Values estimated by a neural network (not simulated directly).

At the ML-r²SCAN level, Hf<sub>3</sub>S (Cmcm) (remark: probably metallic, and in good metals electrons carry most of the heat) shows a minimum lattice thermal conductivity of 0.703 W/(m K).
According to ML-r²SCAN, Hf<sub>3</sub>Ge<sub>2</sub> (P4/mbm) (remark: probably metallic, and in good metals electrons carry most of the heat) has a minimum lattice thermal conductivity of 0.805 W/(m K).
At the ML-r²SCAN level, TbRh3Si2 (Imma) (remark: probably metallic, and in good metals electrons carry most of the heat) shows a minimum lattice thermal conductivity of 1.11 W/(m K).
According to ML-r²SCAN, TaRu<sub>4</sub>Ga (F-43m) (remark: probably metallic, and in good metals electrons carry most of the heat) has a minimum lattice thermal conductivity of 0.96 W/(m K).
At the ML-r²SCAN level, LaAlGe (I41md) (remark: probably metallic, and in good metals electrons carry most of the heat) shows a minimum lattice thermal conductivity of 0.762 W/(m K).
According to ML-r2SCAN+rVV10, Mg<sub>9</sub>Ge<sub>4</sub>Te<sub>5</sub>Se<sub>8</sub> (C2/c) has a minimum lattice thermal conductivity of 0.639 W/(m K).
At the ML-r²SCAN level, CrCo<sub>2</sub>Zn<sub>2</sub> (I4/mmm) (remark: probably metallic, and in good metals electrons carry most of the heat) shows a minimum lattice thermal conductivity of 1.19 W/(m K).
At the ML-r²SCAN level, trigonal GdH<sub>3</sub> shows a minimum lattice thermal conductivity of 1.27 W/(m K).
At the ML-r²SCAN level, GaCa<sub>2</sub>Mg<sub>3</sub> (P4/mmm) (remark: probably metallic, and in good metals electrons carry most of the heat) shows a minimum lattice thermal conductivity of 0.678 W/(m K).
At the ML-r²SCAN level, Sc2Rh3Bi2 (R3) (remark: probably metallic, and in good metals electrons carry most of the heat) shows a minimum lattice thermal conductivity of 0.611 W/(m K).
At the ML-r²SCAN level, TaCo<sub>2</sub>Ni (R-3m) (remark: probably metallic, and in good metals electrons carry most of the heat) shows a minimum lattice thermal conductivity of 1.26 W/(m K).
According to ML-r²SCAN, Dy<sub>4</sub>Ge<sub>3</sub>S<sub>12</sub> (R3c) has a minimum lattice thermal conductivity of 0.547 W/(m K).